According to ML-r²SCAN+rVV10 with HSE06 band edges, the BaMoO3 (100)/RuP2 (101) interface (remark: this method failed a lab check) has a Φ_Bn of 0.57 eV.